Yb-Cu compound YbCu2 (space group No. 194)
functional: ML-r²SCAN
ε2^inter(2 eV): 14.7